Estimates, from a fitted model

Columns: ML-estimated Debye temperature [K]; ML-estimated average atomic volume [Å³ per atom]
Ba0.85Ir3.94O0.06As12 (Im-3): 303, 19.03
CeGaSi (P21/c, monoclinic): 360, 21.9
IrSnTi: 269, 19.52
CoMoH8In2N2O4: 356, 9.86
RbLu2Br7: 125, 34.4
Cu3LaO12Os4: 418, 10.81
CaOs4Ge12: 333, 17.18
BrGe: 148, 29.3